Machine-learning estimates, not calculations

estimated r²SCAN+rVV10 gives C-terminated W₂C(110) covered by Pt(001) (remark: this method has passed no lab check, and failed one on pairs that react) an interface separation energy of 3.9 J m-2.
estimated r²SCAN+rVV10 gives orthorhombic NiSi(011) on a B2 TiRe(100) substrate a work of separation per unit area of 5.1 J m-2.
estimated r²SCAN+rVV10 predicts that trigonal TiSe₂(0001) on a cubic Sc₃InN(111) substrate has a work of separation per unit area of 2.1 J m-2.
estimated r²SCAN+rVV10 gives C2/m Gd3BiO3(20-1) on Fm-3m AgBr(100) a work of separation per unit area of 1.4 J m-2.
estimated r²SCAN+rVV10 predicts that cubic Ni₃Ge(100) on a hexagonal Ru(0001) substrate has a work of separation per unit area of 5 J m-2.
estimated r²SCAN+rVV10 gives orthorhombic ZrPtGe(101) on a fcc Au(111) substrate a work of separation per unit area of 2.5 J m-2.
estimated r²SCAN+rVV10 gives tetragonal NbP(001) on a ferroelectric orthorhombic HfO₂(110) substrate (remark: this method failed a lab check: work of separation) a work of separation per unit area of 2.4 J m-2.
estimated r²SCAN+rVV10 predicts that Pd₂Si(0001) covered by Mg(0001) (remark: this method has passed no lab check, and failed one on pairs that react) has an interface separation energy of 2.4 J m-2.
estimated r²SCAN+rVV10 gives Pnma ZrPtGe(100) on P63/mmc Os(10-10) a work of separation per unit area of 4.8 J m-2.
estimated r²SCAN+rVV10 predicts that cubic SrHg(111) on a trigonal PtSe₂(0001) substrate has a work of separation per unit area of 1.1 J m-2.
estimated r²SCAN+rVV10 gives Fm-3m NdSb(100) on Pm-3n W(100) a work of separation per unit area of 2.5 J m-2.
estimated r²SCAN+rVV10 predicts that P42/mnm MgF2(101) on Pnma GeS(100) has a work of separation per unit area of 0.3 J m-2.
estimated r²SCAN+rVV10 gives bcc Li(100) on a cubic SiC₂N₄(100) substrate (remark: this method failed a lab check: work of separation) a work of separation per unit area of 1.9 J m-2.
estimated r²SCAN+rVV10 gives C2/m Pt3Si(10-1) on R-3m NaInSe2(10-14) (remark: this method failed a lab check: work of separation) a work of separation per unit area of 1 J m-2.
estimated r²SCAN+rVV10 gives columbite MgNb₂O₆(010) on a SiO₂(100) [I4̄2d] substrate a work of separation per unit area of 1.6 J m-2.
estimated r²SCAN+rVV10 predicts that P63/mmc Dy(0001) on P3121 IrGe4(10-11) has a work of separation per unit area of 3.1 J m-2.